Machine-learning estimates, not calculations

F-43m BN(100) grown on Fm-3m GeTe(100) was studied in ML-estimated r2SCAN+rVV10, where its work of separation (WoS) equals 0.55 J m⁻².
Within ML-estimated r2SCAN+rVV10, P63/mmc Tc(10-10) on Pmmn Cu3Sn(021) is found to have a work of separation (WoS) of 4 J m⁻².
Within ML-estimated r2SCAN+rVV10, Pd(111) on B2O3(01−11) (trigonal boria structure) (remark: this method failed a lab check: a work of adhesion's change between two substrates) is found to have an interfacial cleavage energy of 0.48 J m⁻².
P-6m2 ZrTe(11-20) on P63/mmc Ti(10-11) was studied in ML-estimated r2SCAN+rVV10, where its work of separation (WoS) equals 2.51 J m⁻².
Within ML-estimated r2SCAN+rVV10, Fd-3m ZrMo2(110) on R-3m RbLaO2(10-14) (remark: this method failed a lab check: work of separation) is found to have a work of separation (WoS) of 1.31 J m⁻².
Within ML-estimated r2SCAN+rVV10, Fm-3m Pt(110) on Ibam SiSe2(100) (remark: this method failed a lab check: work of separation) is found to have a work of separation (WoS) of 1.43 J m⁻².
P6_3/mmc Nb2GaC(0001) grown on C2/c SnNb2O6(100) was studied in ML-estimated r2SCAN+rVV10 (remark: this method failed a lab check: work of separation), where its work of separation (WoS) equals 1.58 J m⁻².
P-43m Cu3NbSe4(110) grown on I4_1/amd HfSiO4(101) was studied in ML-estimated r2SCAN+rVV10, where its work of separation (WoS) equals 0.7 J m⁻².